Estimated by a model fitted to DFT

{"formula": "α-Al2O3", "case": "substitutional copper on the aluminum sublattice paired with magnesium on the aluminum site", "xc": "ML-predicted HSE06", "remark": "shallow levels aren't counted", "-2/-3 level, VBM-referenced [eV]": 4.52}
{"formula": "monoclinic HfO2", "case": "nearest-neighbor pair of zirconium in place of one hafnium atom and substitutional beryllium on the hafnium sublattice", "xc": "surrogate HSE06", "remark": "shallow levels aren't counted", "0/-2 charge-state transition energy above the VBM [eV]": 1.4}
{"formula": "rock-salt MgO", "case": "vacancy on the Mg sublattice next to an interstitial K atom", "xc": "estimated HSE06", "binding energy (positive if they attract) (Fermi level at the conduction band's bottom) [eV]": 2.09}
{"formula": "Si-I", "case": "interstitial C next to interstitial Cu", "xc": "surrogate HSE06", "charge-neutral pair binding energy [eV]": 1.4}